Ir2TbSi2 (I4/mmm, No. 139); ML-DFT-r2SCAN; ρλ along the worst axis: 20 ×10⁻¹⁶ Ω m²
Nb3Ni4 (Pnma, No. 62); ML-DFT-r2SCAN; ρλ along the worst axis: 24 ×10⁻¹⁶ Ω m²
GaNi2Ba2 (C2/m, No. 12); ML-DFT-r2SCAN; ρλ along the worst axis: 53 ×10⁻¹⁶ Ω m²
Sr9Tc8Ti13 (P-1, No. 2); ML-DFT-r2SCAN; ρλ along the worst axis: 68 ×10⁻¹⁶ Ω m²
Pt3ZnSb4 (P2/m, No. 10); ML-DFT-r2SCAN; ρλ along the worst axis: 20 ×10⁻¹⁶ Ω m²
Al2Au5Sc (P4/mmm, No. 123); ML-DFT-r2SCAN; ρλ along the worst axis: 16 ×10⁻¹⁶ Ω m²
GdTmSi3Ni6 (I4/mmm, No. 139); ML-DFT-r2SCAN; ρλ along the worst axis: 22 ×10⁻¹⁶ Ω m²
LaTiAs10 (Pmmm, No. 47); ML-DFT-r2SCAN; ρλ along the worst axis: 124 ×10⁻¹⁶ Ω m²
Co6PtCr2 (Fmmm, No. 69); ML-DFT-r2SCAN; ρλ along the worst axis: 15 ×10⁻¹⁶ Ω m²
Au3PdNi (P-4, No. 81); ML-DFT-r2SCAN; ρλ along the worst axis: 18 ×10⁻¹⁶ Ω m²
NiCu2Te4 (C2/m, No. 12); ML-DFT-r2SCAN; ρλ along the worst axis: 19 ×10⁻¹⁶ Ω m²
I5Zr3 (Cmmm); ML-DFT-r2SCAN; ρλ along the worst axis: 287 ×10⁻¹⁶ Ω m²
InMg3Sr12 (R3m, No. 160); ML-DFT-r2SCAN; ρλ along the worst axis: 58 ×10⁻¹⁶ Ω m²
Zr5Ti22Sb9Rh6 (P42/mmc, No. 131); ML-DFT-r2SCAN; ρλ along the worst axis: 51 ×10⁻¹⁶ Ω m²
Au2Fe3 (I4/mmm, No. 139); ML-DFT-r2SCAN; ρλ along the worst axis: 13 ×10⁻¹⁶ Ω m²
Cr2CeIO8 (Cmmm, No. 65); ML-DFT-r2SCAN; ρλ along the worst axis: 249 ×10⁻¹⁶ Ω m²
Hf8Fe4Pd (I4/mmm, No. 139); ML-DFT-r2SCAN; ρλ along the worst axis: 38 ×10⁻¹⁶ Ω m²
In2Zn2Ca (Cmmm, No. 65); ML-DFT-r2SCAN; ρλ along the worst axis: 15 ×10⁻¹⁶ Ω m²
AlCuLu (Fmm2, No. 42); ML-DFT-r2SCAN; ρλ along the worst axis: 21 ×10⁻¹⁶ Ω m²
Sn6Ag6InAlMg6 (C2/m, No. 12); ML-DFT-r2SCAN; ρλ along the worst axis: 24 ×10⁻¹⁶ Ω m²
Be3ZrLi12 (P3m1, No. 156); ML-DFT-r2SCAN; ρλ along the worst axis: 40 ×10⁻¹⁶ Ω m²
Al4IrNiSc2 (Amm2, No. 38); ML-DFT-r2SCAN; ρλ along the worst axis: 21 ×10⁻¹⁶ Ω m²
Ca4HfSc (P4/mmm, No. 123); ML-DFT-r2SCAN; ρλ along the worst axis: 66 ×10⁻¹⁶ Ω m²
InAlIr6 (P-6m2, No. 187); ML-DFT-r2SCAN; ρλ along the worst axis: 16 ×10⁻¹⁶ Ω m²